Ga2S2Se2Sr [Cccm, #66] was studied in ML-r2SCAN+rVV10, where its vibrational free energy at 200 K equals 8.8 meV atom⁻¹.